Estimates, from a fitted model

For each compound: ML-estimated highest phonon frequency [cm^-1]; ML-estimated bulk modulus [GPa]; ML-estimated hardness H [gigapascals]
Sb$_4$Ce$_2$Pt$_3$: 193, 106, 4.45
potassium cerium bromide K$_3$CeBr$_6$: 187, 15.3, 0.61
TeSnS$_5$ (C2/c): 398, 19.6, 1.26
potassium selenide K$_2$Se$_5$: 253, 16.7, 0.90
potassium calcium palladium fluoride KCaPd$_3$F$_9$: 548, 60, 3.32
Cd$_3$As$_2$H$_{26}$S$_8$N$_{10}$ (C2/c): 2496, 16.4, 0.99
YGa$_3$In$_4$O$_{12}$: 707, 180, 10.2
Rb$_4$NF: 321, 17.2, 0.91